Surrogate-model predictions

formula; symmetry; case; functional; remark; result
4H-silicon carbide; P6_3mc, No. 186; (Cl_i + Ga_C) complex; surrogate DFT-HSE06; -; pairing energy (> 0 is attractive) for (Ga_C-Cl_i)^{2-} formed from Ga_C^{-} + Cl_i^{-} 0.02 eV
zinc-blende AlAs; -; Br on As's site next to In on Al's site; ML-DFT-HSE06; shallow levels aren't counted; E_CBM - E(+/0) 0.73 eV
BN (boron nitride); F-43m, No. 216; (Mg_B + In_B) complex; surrogate DFT-HSE06; -; pairing energy (> 0 is attractive) for Fermi energy at the conduction band edge -0.23 eV
silicon-I; -; (Li_i + Cl_i) complex; surrogate DFT-HSE06; shallow levels aren't counted; E(2+/+) - E_VBM 0.67 eV
monoclinic hafnia; P2_1/c, No. 14; (O_Hf + Ba_Hf) complex; ML-predicted DFT-HSE06; shallow levels aren't counted; E(3-/4-) - E_VBM 3.81 eV
cubic yttria; Ia-3, No. 206; (Zn_Y + Zn_Y) complex; estimated DFT-HSE06; -; pairing energy (> 0 is attractive) for (Zn_Y-Zn_Y)^{-} formed from Zn_Y^{-} + Zn_Y^{0} 0.61 eV
wurtzite gallium nitride; -; (Ti_Ga + As_Ga) complex; surrogate DFT-HSE06; shallow levels aren't counted; E(2+/+) - E_VBM 1.9 eV
ordered Hf0.5Zr0.5O2; Pc, No. 7; (Lu_Hf + Ga_Zr) complex, compositionally ordered alloy; ML-estimated DFT-HSE06; -; pairing energy (> 0 is attractive) for (Ga_Zr-Lu_Hf)^{4-} formed from Ga_Zr^{3-} + Lu_Hf^{-} -0.3 eV
tetragonal germania; -; (K_Ge + Ca_Ge) complex; ML-DFT-HSE06; -; pairing energy (> 0 is attractive) for (Ca_Ge-K_Ge)^{-} formed from Ca_Ge^{0} + K_Ge^{-} 2.38 eV
bixbyite In2O3; Ia-3; S on O's site next to interstitial Li; ML-estimated DFT-HSE06; -; pairing energy (> 0 is attractive) for (S_O-Li_i)^{7+} formed from S_O^{6+} + Li_i^{+} -1.64 eV
cassiterite (tin dioxide); -; (Mg_Sn + In_Sn) complex; ML-predicted DFT-HSE06; shallow levels aren't counted; E(-/2-) - E_VBM 1.52 eV
wurtzite aluminum nitride; -; (Sc_Al + Re_Al) complex; ML-estimated DFT-HSE06; shallow levels aren't counted; E(+/0) - E_VBM 3.22 eV
alpha-germanium; -; (N_Ge + Mn_Ge) complex; ML-estimated DFT-HSE06; -; pairing energy (> 0 is attractive) for (Mn_Ge-N_Ge)^{2-} formed from Mn_Ge^{-} + N_Ge^{-} 0.97 eV
InGaZnO4; P2/m; As on In's site next to Ta on In's site, an ordered alloy; ML-estimated DFT-HSE06; -; pairing energy (> 0 is attractive) for (As_In-Ta_In)^{2+} formed from As_In^{0} + Ta_In^{2+} 0.33 eV
zinc blende cadmium telluride; F-43m, No. 216; (N_Te + Fe_Cd) complex; ML-estimated DFT-HSE06; shallow levels aren't counted; E(0/-) - E_VBM 0.41 eV
fcc platinum; Fm-3m, No. 225; diffusion of Pt-site Y via Pt vacancies; ML-estimated DFT-r2SCAN; -; migration barrier 1.72 eV
wurtzite ZnO; P63mc; Hf on Zn's site next to interstitial H; ML-estimated DFT-HSE06; -; pairing energy (> 0 is attractive) for Fermi energy at the valence band edge -0.91 eV
β-Ga2O3; C2/m; Fe on Ga's site next to La on Ga's site; ML-predicted DFT-HSE06; shallow levels aren't counted; E(+/0) - E_VBM 0.86 eV
m-zirconium dioxide; -; (Li_Zr + C_O) complex; ML-DFT-HSE06; shallow levels aren't counted; E(2-/3-) - E_VBM 3.98 eV
anatase TiO2; I41/amd; P on O's site next to a vacancy of Ti; ML-estimated DFT-HSE06; shallow levels aren't counted; E(-/5-) - E_VBM 3.33 eV
alpha-quartz silica; P3_221, No. 154; (Cu_i + Mg_Si) complex; ML-estimated DFT-HSE06; -; pairing energy (> 0 is attractive) for neutral pair from neutral constituents 7.02 eV
diamond (carbon); -; (Cr_i + B_C) complex; ML-predicted DFT-HSE06; -; pairing energy (> 0 is attractive) for (B_C-Cr_i)^{0} formed from B_C^{-} + Cr_i^{+} 1.52 eV